Compound & Space group & Case & Functional & Remark & Result \\
\hline
Ir₃AcBa₄O₁₂ & C2/m & Al_{Ac} & an ML model of the study of a defect (r2SCAN, against HSE06's band edges, with one trapped carrier's self-interaction removed) & further charges may be stable & defect formation energy (DFE) with EF at the center of the band gap, under defect-favoring growth conditions 1.6 eV \\
YBiO3 & Pnma & Cr on Y's site, in the growth that favours it most & ML-r2SCAN with HSE06 band edges & further charges may be stable & defect formation energy E^f for a mid-gap Fermi level 1.4 eV \\
V₂ZnO₆ & C2/m & antisite vanadium on the Zn sublattice, at the defect's most favorable μ limit & ML-r2SCAN with HSE06 band edges & further charges may be stable & defect formation energy E^f for a mid-gap Fermi level -0.2 eV \\
ordered Ca₇Hg₀.₅Cd₀.₅O₈ & P4/mmm & La_{Ca} & an ML model of the study of a defect (r2SCAN, against HSE06's band edges, with one trapped carrier's self-interaction removed) & further charges may be stable & defect formation energy (DFE) with EF at the center of the band gap, under defect-favoring growth conditions 0.5 eV \\
ZrLa₂O₅ & Pnma & N_{O}, at the defect's most favorable μ limit & ML-r2SCAN with HSE06 band edges & further charges may be stable & defect formation energy E^f for a mid-gap Fermi level 1.1 eV \\
bismutocolumbite (NbBiO₄) & - & Eu_{Bi} & an ML model of the study of a defect (r2SCAN, against HSE06's band edges) & further charges may be stable & defect formation energy (DFE) with EF at the center of the band gap, under defect-favoring growth conditions 0.5 eV \\
ScVO4 & I41/a & O vacancy, in the growth that favours it most & ML-r2SCAN with HSE06 band edges & further charges may be stable & defect formation energy E^f for a mid-gap Fermi level 0.3 eV \\
Ta₂O₅ & Cm & Ca_{Ta}, at the defect's most favorable μ limit & ML-r2SCAN with HSE06 band edges & further charges may be stable & defect formation energy E^f for a mid-gap Fermi level 2.9 eV \\